Surrogate-model predictions

| formula | symmetry | case | functional | remark | result |
|---|---|---|---|---|---|
| wurtzite ZnO | P6<sub>3</sub>mc | zinc vacancy defect neighboring a cobalt interstitial | ML-estimated HSE06 hybrid DFT | shallow levels aren't counted | transition level ε(+1/+2) measured from the VBM 0.08 eV |
| α-quartz SiO<sub>2</sub> | P3<sub>2</sub>21 | C<sub>i</sub> diffusion, q = -2 | ML-estimated r2SCAN meta-GGA | - | migration barrier 2.08 eV |
| wurtzite AlN | P63mc | Fe on Al's site next to Fe on Al's site | ML-predicted HSE06 hybrid DFT | - | complex binding energy for (Fe<sub>Al</sub>–Fe<sub>Al</sub>)<sup>×</sup> formed from Fe<sub>Al</sub><sup>×</sup> + Fe<sub>Al</sub><sup>×</sup> (> 0 is attractive) 0.2 eV |
| hexagonal GaN | - | nitrogen vacancy defect neighboring a nickel interstitial | ML-predicted HSE06 hybrid DFT | - | complex binding energy for (Vac<sub>N</sub>–Ni<sub>i</sub>)<sup>••</sup> formed from Vac<sub>N</sub><sup>•</sup> + Ni<sub>i</sub><sup>•</sup> (> 0 is attractive) 0.26 eV |
| InGaZnO<sub>4</sub> | P2/m | tin replacing gallium neighboring tantalum replacing gallium, atomically ordered alloy | ML-predicted HSE06 hybrid DFT | - | complex binding energy for neutral pair from neutral constituents (> 0 is attractive) -0.5 eV |
| monoclinic HfO<sub>2</sub> | - | molybdenum replacing hafnium neighboring an oxygen vacancy defect | surrogate HSE06 hybrid DFT | - | complex binding energy for (Mo<sub>Hf</sub>–Vac<sub>O</sub>)<sup>••</sup> formed from Mo<sub>Hf</sub><sup>×</sup> + Vac<sub>O</sub><sup>••</sup> (> 0 is attractive) 0.25 eV |
| cubic diamond (C) | - | substitutional tin neighboring a lithium interstitial | surrogate HSE06 hybrid DFT | - | complex binding energy for (Sn<sub>C</sub>–Li<sub>i</sub>)′ formed from Sn<sub>C</sub><sup>×</sup> + Li<sub>i</sub>′ (> 0 is attractive) 2.39 eV |
| diamond cubic Si | - | substitutional iron neighboring substitutional phosphorus | ML-predicted HSE06 hybrid DFT | - | complex binding energy for neutral pair from neutral constituents (> 0 is attractive) 0.36 eV |
| 3C-SiC | - | chlorine replacing carbon neighboring a vanadium interstitial | ML-HSE06 hybrid DFT | shallow levels aren't counted | transition level ε(+2/+3) measured from the VBM 0.93 eV |
| tetragonal ZrO<sub>2</sub> | P4<sub>2</sub>/nmc | Ga<sub>i</sub> diffusion, q = +3 | ML-estimated r2SCAN meta-GGA | - | migration barrier 1.98 eV |
| zinc blende InP | F-43m | antisite phosphorus on the indium sublattice neighboring a lithium interstitial | ML-HSE06 hybrid DFT | shallow levels aren't counted | transition level ε(+1/+3) measured from the VBM 0.48 eV |
| β-Ga2O3 | C2/m | S on O's site next to interstitial Na | ML-predicted HSE06 hybrid DFT | - | complex binding energy for (S<sub>O</sub>–Na<sub>i</sub>)<sup>•••••</sup> formed from S<sub>O</sub><sup>••••</sup> + Na<sub>i</sub><sup>•</sup> (> 0 is attractive) -1.1 eV |
| β-Si3N4 | P63/m | B on Si's site next to Sn on Si's site | surrogate HSE06 hybrid DFT | shallow levels aren't counted | transition level ε(-3/-1) measured from the VBM 4.69 eV |
| C54 TiSi<sub>2</sub> | Fddd | vacancy-assisted diffusion of substitutional beryllium on titanium sites | ML-estimated r2SCAN meta-GGA | - | migration barrier 3.25 eV |
| CaF2 | Fm-3m | P on F's site next to P on F's site | ML-HSE06 hybrid DFT | shallow levels aren't counted | transition level ε(-4/-2) measured from the VBM 7.26 eV |
| ZnTe | F-43m | cadmium replacing zinc neighboring fluorine replacing tellurium | ML-predicted HSE06 hybrid DFT | shallow levels aren't counted | transition level ε(-1/+1) measured from the VBM 1.52 eV |